Surrogate-model predictions

AgGaS<sub>2</sub> (101) [I-42d] with a Cu<sub>2</sub>ZnSnSe<sub>4</sub> (100) [I-4] overlayer | ML-r2SCAN+rVV10 | work of separation 0.9 J m-2
Ba<sub>3</sub>SnO (110) [Pm-3m] with an YIr<sub>2</sub> (110) [Fd-3m] overlayer | ML-r2SCAN+rVV10 | work of separation 2 J m-2
Sn (110) [I4<sub>1</sub>/amd] with a Ti<sub>2</sub>C (110) [Fd-3m] overlayer | ML-r2SCAN+rVV10 | work of separation 3.7 J m-2
Cr<sub>2</sub>AlC (0001) [P6<sub>3</sub>/mmc] with a Ti<sub>3</sub>AlN (110) [Pm-3m] overlayer | ML-r2SCAN+rVV10 | work of separation 4.9 J m-2
Fm-3m HgPo(100) on Fm-3m ZrC(100) | ML-r2SCAN+rVV10 | work of separation 1.2 J m-2
La (001)/Ta<sub>3</sub>N<sub>5</sub> (011) interface | ML-r2SCAN+rVV10 (remark: this method failed its lab check) | work of separation 2.5 J m-2
Fm-3m LiBr(100) on R-3m NaN3(01-12) | ML-r2SCAN+rVV10 | work of separation 0.3 J m-2
I4/mmm SrGa4(112) on Fm-3m Ni(111) | ML-r2SCAN+rVV10 | work of separation 2.9 J m-2
Ba<sub>4</sub>Ta<sub>2</sub>O<sub>9</sub> (0001) [P6<sub>3</sub>/m] with a PtSi (100) [Pnma] overlayer | ML-r2SCAN+rVV10 (remark: this method failed a lab check: work of separation) | work of separation 0.7 J m-2
Li<sub>3</sub>As (0001) [P6<sub>3</sub>/mmc] with a CdS (111)A [F-43m] overlayer | ML-r2SCAN+rVV10 | work of separation 1.3 J m-2
Pb (111)/MoO<sub>3</sub> (100) interface | ML-r2SCAN+rVV10 (remark: this method failed a lab check: a work of adhesion's change between two substrates) | work of separation 0.7 J m-2
Ni<sub>2</sub>B (101) [I4/mcm] with a ScAl<sub>3</sub> (110) [Pm-3m] overlayer | ML-r2SCAN+rVV10 | work of separation 3.9 J m-2